Machine-learning estimates, not calculations

## KLaS2(0001)/ZnTe(111)A junction
surrogate r2SCAN+rVV10 results
separation work: 0.29 J/m^2

## B13C2(01-12)/monoclinic HfZrO4(102) [ferroelectric hafnia (210)] junction
surrogate r2SCAN+rVV10 results
remark: this method failed a lab check: work of separation
separation work: 2.55 J/m^2

## Cu2SnTe3(010)/Nb3Au(110) junction
surrogate r2SCAN+rVV10 results
separation work: 2.66 J/m^2

## LiPb(10-11)/AlN(10-10) junction
surrogate r2SCAN+rVV10 results
remark: this method failed a lab check: work of separation
separation work: 1.51 J/m^2

## Ho(0001)/BeP2(11-1) junction
surrogate r2SCAN+rVV10 results
remark: this method failed a lab check: work of separation
separation work: 2.54 J/m^2

## P-3m1 Ag2F(10-10) on Pmmn Cu3Sn(100)
surrogate r2SCAN+rVV10 results
separation work: 1.61 J/m^2

## Ti8C5(0001)/TcP3(100) junction
surrogate r2SCAN+rVV10 results
remark: this method failed a lab check: work of separation
separation work: 5 J/m^2

## RbI(100)/Ag2O3(010) junction
surrogate r2SCAN+rVV10 results
separation work: 0.72 J/m^2

## Cu(111)/Cr(111) junction
surrogate r2SCAN+rVV10 results
separation work: 3.49 J/m^2

## NbGe2(10-10)/tetragonal BaTiO3(100) junction
surrogate r2SCAN+rVV10 results
remark: this method failed a lab check: work of separation
separation work: 1.88 J/m^2

## V2AlC(0001)/CuInTe2(110) junction
surrogate r2SCAN+rVV10 results
remark: this method failed a lab check: work of separation
separation work: 2.53 J/m^2

## t-HfO2(001)/LaN(100) junction
surrogate r2SCAN+rVV10 results
separation work: 1.88 J/m^2